Surrogate-model predictions

At the surrogate HSE06 hybrid DFT level, the (Be_i–O_i) defect complex in baddeleyite-type HfO2 (remark: shallow levels aren't counted) shows a transition level above valence band (+3/+2) of 0.33 eV.